Estimated by a model fitted to DFT

{"compound": "Si-I", "system": "interstitial Cl next to interstitial Cr", "method": "ML-estimated HSE06", "remark": "shallow levels aren't counted", "transition level above valence band (+1/0) [eV]": 0.99}
{"compound": "4H-SiC", "space_group": "P63mc", "system": "germanium in place of one carbon atom paired with interstitial oxygen", "method": "ML-estimated HSE06", "remark": "shallow levels aren't counted", "ε(+2/+1) referenced to the valence band edge [eV]": 0.76}
{"compound": "monoclinic Ga2O3", "system": "nearest-neighbor pair of an extra, interstitial F atom and Mg in place of one Ga atom", "method": "estimated HSE06", "remark": "shallow levels aren't counted", "transition level above valence band (-1/-2) [eV]": 1.87}
{"compound": "zinc-blende GaAs", "system": "Cl on As's site next to Si on Ga's site", "method": "surrogate HSE06", "remark": "shallow levels aren't counted", "transition level above valence band (+1/-1) [eV]": 1.23}
{"compound": "w-AlN", "system": "Hf on Al's site next to Se on N's site", "method": "ML-estimated HSE06", "remark": "shallow levels aren't counted", "transition level above valence band (+2/+1) [eV]": 3.84}
{"compound": "rutile TiO2", "space_group": "P42/mnm", "system": "complex of Cu in place of one Ti atom and a P_Ti substitution", "method": "surrogate HSE06", "remark": "shallow levels aren't counted", "thermodynamic charge transition level (0/-1) from the valence band [eV]": 1.21}
{"compound": "monoclinic ZrO2", "space_group": "P21/c", "system": "Sc occupying one Zr site directly beside Zn on the Zr sublattice", "method": "ML-estimated HSE06", "remark": "shallow levels aren't counted", "E(+1/0) − E_VBM [eV]": 0.47}
{"compound": "monoclinic HfO2", "space_group": "P21/c", "system": "B on Hf's site next to Se on O's site", "method": "surrogate HSE06", "remark": "shallow levels aren't counted", "ε(-1/-2) − E_V [eV]": 5.43}
{"compound": "HfZrO4", "space_group": "Pc", "system": "La_Zr-O_i pair, an ordered alloy", "method": "ML-predicted HSE06", "remark": "shallow levels aren't counted", "transition level above valence band (+1/-1) [eV]": 1.19}
{"compound": "bulk hexagonal BN", "system": "nearest-neighbor pair of interstitial Na and Y replacing a B atom", "method": "surrogate HSE06", "remark": "shallow levels aren't counted", "transition level above valence band (+2/+1) [eV]": 0.05}
{"compound": "sapphire (Al2O3)", "system": "Re_Al-O_i pair", "method": "ML-predicted HSE06", "remark": "shallow levels aren't counted", "0/-1 charge-state transition energy above the VBM [eV]": 4.23}
{"compound": "hexagonal La2O3", "system": "1NN complex of the Hf-on-La substitution with Zn on the La sublattice", "method": "surrogate HSE06", "remark": "shallow levels aren't counted", "transition level above valence band (0/-2) [eV]": 4.73}
{"compound": "orthorhombic Si2N2O", "system": "Ca_Si substitutional defect next to the N_Si substitutional defect", "method": "ML-HSE06", "remark": "shallow levels aren't counted", "transition level above valence band (-1/-2) [eV]": 3.82}
{"compound": "quartz-type GeO2", "system": "complex of S at an O site and a K atom at an interstitial site", "method": "estimated HSE06", "remark": "shallow levels aren't counted", "position of the +3/+2 level above the VBM [eV]": 0.78}
{"compound": "rutile SnO2", "space_group": "P42/mnm", "system": "single C interstitial with an extra Co atom between lattice sites as its nearest neighbour", "method": "ML-estimated HSE06", "remark": "shallow levels aren't counted", "+1/0 thermodynamic level (from VBM) [eV]": 2.77}
{"compound": "zinc-blende InP", "space_group": "F-43m", "system": "Ti_In-N_i complex", "method": "estimated HSE06", "remark": "shallow levels aren't counted", "+2/+1 thermodynamic level (from VBM) [eV]": 0.08}